ML estimates for possibly hypothetical materials

With ML-r2SCAN+U, we obtain for copper vanadium oxide (CuV₂O₆) (P1̄, no. 2) an estimated band gap of 2.01 eV.